{"formula": "InAl₄Sb₅", "sg": "I-4", "case": "(120) facet", "xc": "ML-r2SCAN meta-GGA", "ionization potential [eV]": 5.05}
{"formula": "B₂(ZrN₂)₃", "sg": "R-3c", "case": "(01-12) facet", "xc": "ML-r2SCAN meta-GGA", "ionization potential [eV]": 5.28}
{"formula": "CsCuZnHfS₄", "sg": "Ama2", "case": "(010) facet", "xc": "ML-r²SCAN+rVV10", "ionization potential [eV]": 3.84}
{"formula": "C₁₀H₆CdN₁₂", "sg": "P1", "case": "(101) facet", "xc": "ML-r2SCAN meta-GGA", "ionization potential [eV]": 6.50}
{"formula": "Li5In5Sn5Se12O8", "sg": "P21212", "case": "(010) surface", "xc": "ML-r2SCAN meta-GGA", "ionization potential [eV]": 6.10}
{"formula": "CsNdO₂", "sg": "P6₃/mmc", "case": "(0001) facet", "xc": "ML-r2SCAN meta-GGA", "remark": "4f levels left out", "ionization potential [eV]": 1.86}
{"formula": "AlAsO₄ (aluminium arsenate)", "sg": "Cmmm", "case": "(100) facet", "xc": "ML-r2SCAN meta-GGA", "ionization potential [eV]": 8.14}
{"formula": "CsCaBiCl6", "sg": "P21", "case": "(100) surface", "xc": "ML-r2SCAN meta-GGA", "ionization potential [eV]": 7.30}
{"formula": "DyH2Br", "sg": "P-3m1", "case": "(10-13) surface", "xc": "ML-r²SCAN+rVV10", "remark": "4f levels left out", "ionization potential [eV]": 5.36}
{"formula": "KMnScTe₃", "sg": "Cmcm", "case": "(001) facet", "xc": "ML-r²SCAN+rVV10", "ionization potential [eV]": 4.83}
{"formula": "Zn₂PtO₄", "sg": "Cm", "case": "(110) facet", "xc": "ML-r2SCAN meta-GGA", "ionization potential [eV]": 5.77}
{"formula": "MgSnP₂", "sg": "P-4m2", "case": "(111) facet", "xc": "ML-r2SCAN meta-GGA", "ionization potential [eV]": 5.36}
{"formula": "BeZn₂P₂", "sg": "I4₁/amd", "case": "(110) facet", "xc": "ML-r²SCAN+rVV10", "ionization potential [eV]": 5.02}
{"formula": "TiSn2O6", "sg": "P42/mnm", "case": "(110) surface", "xc": "ML-r2SCAN meta-GGA", "ionization potential [eV]": 7.70}
{"formula": "KGa₃O₅", "sg": "P-6m2", "case": "(0001) facet", "xc": "ML-r2SCAN meta-GGA", "ionization potential [eV]": 3.13}
{"formula": "ZnIn2GeP4", "sg": "I-42m", "case": "(102) surface", "xc": "ML-r2SCAN meta-GGA", "ionization potential [eV]": 5.44}